{"formula": "amorphous Al43Mg38Si19 oxide", "xc": "ML-DFT (r2SCAN)", "remark": "a learned potential made the glass", "energy of formation (E_form) [eV atom⁻¹]": -3.00}
{"formula": "Hf2Cr4Sn5", "sg": "Ibam, #72", "case": "pair of Cr_Hf and Hf_Cr antisite defects, charge: 0", "xc": "ML-DFT (r2SCAN)", "ΔE for site exchange of a nearby atom pair [eV]": 0.94}